The numbers that follow are not calculations or measurements: all are machine-learned estimates of what the specified method would give. Some random noise has been added.

We report the ML-r²SCAN best-site segregation energy for an interface between RhGe and SiGe (110) containing substitutional arsenic on the Si site (remark: an idealized interface) as about -1.2 eV.
Density functional theory with ML-r²SCAN puts the interface segregation energy for an interface between HfMo2 (relaxed from COD 1522747) and Si (100) containing the zinc interstitial (remark: an idealized interface) at -2.1 eV.
The ML-r²SCAN number for the best-site segregation energy (interface minus semiconductor interior) of sulfur at an interstitial site at the EuSi2/Si (110) interface (remark: an idealized interface) is -4.2 eV.
Entry for a single bismuth atom replacing Ge at the interface of La3Sn7 on Ge (100) (remark: an idealized interface): ML-r²SCAN segregation energy per atom (most stable interface position minus a position inside the semiconductor) = -1.47 eV.
If you need the interface segregation energy (lowest-energy interface site minus semiconductor bulk site) for the C_Si substitutional defect where Zr5Ge3 meets Si (111) (remark: an idealized interface), ML-r²SCAN gives -1.40 eV.
The predicted dopant segregation energy for an extra nitrogen atom between lattice sites at the V3Si/SiGe (100) interface (remark: an idealized interface), using ML-r²SCAN, is -2.6 eV.
Method: ML-r²SCAN; property: bulk-to-interface segregation energy; structure: the Tl (hcp)/Ge (110) interface with a substitutional aluminum atom (remark: an idealized interface); value: about -0.09 eV.
Question: For the Pd_i defect sitting between the Co film and the Si (100) surface (remark: an idealized interface), what is the bulk-to-interface segregation energy in ML-r²SCAN? Answer: -1.60 eV.
Note on one iron atom in an interstitial position at the boundary between Si3Ge (001) and a film of a-Sc2O3 (remark: an idealized interface; a learned potential made the glass): segregation energy (final minus initial energy as the dopant leaves the semiconductor interior for the best interface site) with ML-r²SCAN is -0.56 eV.
The ML-r²SCAN prediction for the dopant segregation energy (positive if the dopant prefers the semiconductor interior to every interface site) of a substitutional nitrogen atom at an interface site in the a-Ga2O3/Si (100) stack (remark: an idealized interface; a learned potential made the glass) is -2.12 eV.
Question: For hafnium at an interstitial site in the interfacial region of LaGe (relaxed from COD 7222537)/Si (100) (remark: an idealized interface), what is the segregation energy (minimum dopant energy over interface sites minus its energy within the semiconductor) in ML-r²SCAN? Answer: -1.88 eV.
Note that the ML-r²SCAN best-site segregation energy for hafnium at an interstitial site at the junction of a-La0.8Si0.2O1.6 and Si (100) (remark: an idealized interface; a learned potential made the glass) is -0.5 eV.
Note on the CaSi/SiGe (100) heterointerface hosting interstitial cobalt (remark: an idealized interface): segregation energy (minimum dopant energy over interface sites minus its energy within the semiconductor) with ML-r²SCAN is -0.9 eV.
The ML-r²SCAN number for the segregation energy per atom (most stable interface position minus a position inside the semiconductor) of an extra chromium atom between lattice sites at an interface site in the RhSi (FeSi type)/Si (100) stack (remark: an idealized interface) is -1.6 eV.
The table lists the ML-r²SCAN bulk-to-interface transfer energy (dopant energy at the best interface site minus that in the semiconductor) for an interstitial copper atom at the interface that Ge (100) forms with a-Sc0.9Si0.1O1.55 (remark: an idealized interface; a learned potential made the glass) as -1.7 eV.
For interstitial nickel at the plane of contact between PdAs2 (relaxed from COD 9012346) and Si (100) (remark: an idealized interface), we find the ML-r²SCAN interfacial dopant segregation energy to be -1.6 eV.
